Surrogate-model predictions for possibly hypothetical materials (not simulated directly):

Compound & Functional & Specific mass [g/cm³] \\
\hline
amorphous Al-Mg-La-O (cation ratio Al:Mg:La = 51:38:11) & an ML model of a learned potential & 3.45 \\